Estimated by a model fitted to DFT

[estimated r²SCAN+rVV10] Fd-3m LaNi2(111) covered by Fd-3m TiW(100) [bcc (100)]: W_sep = 2.97 J/m²
[estimated r²SCAN+rVV10] I4/mmm In(101) on R-3m PtTe(0001): W_sep = 0.76 J/m²
[estimated r²SCAN+rVV10] P-6m2 LiPd(0001) covered by P63/mcm Sc5Ge3(0001): W_sep = 3.18 J/m²
[estimated r²SCAN+rVV10] P-3m1 Cs2PtC2(10-10) covered by Cmc21 Ge2ON2(100): W_sep = 1.09 J/m²
[estimated r²SCAN+rVV10] P41212 SiO2(101) covered by I4/mmm HfH2(112) (remark: this method failed a lab check: work of separation): W_sep = 2.48 J/m²
[estimated r²SCAN+rVV10] Fm-3m Ar(100) covered by Fm-3m LiCl(100): W_sep = 0.14 J/m²
[estimated r²SCAN+rVV10] Fm-3m Al(111) on P21/c As2Se3(010) (remark: this method failed a lab check: work of separation): W_sep = 0.43 J/m²
[estimated r²SCAN+rVV10] P4/mcc NbTe4(100) covered by P4/mmm TiAl(101): W_sep = 1.31 J/m²
[estimated r²SCAN+rVV10] Im-3m K(110) on P42/mnm ZnF2(100) (remark: this method failed a lab check: work of separation): W_sep = 0.9 J/m²
[estimated r²SCAN+rVV10] Fm-3m SrS(100) covered by Im-3m Ta(110) (remark: this method failed a lab check: work of separation): W_sep = 1.19 J/m²
[estimated r²SCAN+rVV10] I4/mmm WSi2(101) covered by P6/mmm LaZn5(10-10): W_sep = 3.14 J/m²
[estimated r²SCAN+rVV10] I4mm Pb2ZrTiO6(100) [perovskite (110)] covered by Fm-3m NaCl(100): W_sep = 0.62 J/m²